Properties predicted by machine learning for real and hypothetical materials (not simulated directly):

[ML-HSE06+SOC] Ge–MgS0.5625Se0.125Te0.3125 heterointerface (substrate: Si(001)) (remark: this method failed a lab check): CBM of the second layer relative to the first layer = 0.15 eV
[ML-HSE06+SOC] GaP0.625Sb0.375/AlP0.375Sb0.625 on Ge(110) (remark: this method failed a lab check): CBM of the second layer relative to the first layer = -0.45 eV
[ML-HSE06+SOC] In0.0625Ga0.9375P0.5625Sb0.4375–Al0.5Ga0.5As0.6875P0.3125 heterointerface (substrate: GaAs0.5625Sb0.4375(001)) (remark: this method failed a lab check): CBM of the second layer relative to the first layer = -0.11 eV
[ML-HSE06+SOC] In0.9375Ga0.0625As0.9375Sb0.0625/AlAs0.1875Sb0.8125 on InP(001) (remark: this method failed a lab check): CBM of the second layer relative to the first layer = 1.06 eV
[ML-HSE06+SOC] In0.5Ga0.5As/GaAs0.6875P0.3125 on InP(001) (remark: this method failed a lab check): CBM of the second layer relative to the first layer = 0.35 eV
[ML-HSE06+SOC] Ga0.5In0.5Sb–Al0.375In0.625As heterointerface (substrate: InP(001)) (remark: this method failed a lab check): CBM of the second layer relative to the first layer = -0.27 eV
[ML-HSE06+SOC] GaSb0.375As0.625–In0.375Ga0.625As0.625P0.375 heterointerface (substrate: InP(001)) (remark: this method failed a lab check): CBM of the second layer relative to the first layer = -0.14 eV
[ML-HSE06+SOC] GaAs–Cd0.625Hg0.375Se heterointerface (substrate: GaAs(001)) (remark: this method failed a lab check): CBM of the second layer relative to the first layer = -0.96 eV